# Values estimated by a neural network for possibly hypothetical materials (not simulated directly)

Task: estimate the ML-DFT-r2SCAN result for a neutral Cu vacancy defect in actinium copper tungsten oxide (AcCuW$_2$O$_8$) (P-1) (Cu-rich limit).
Answer: formation enthalpy 0.15 eV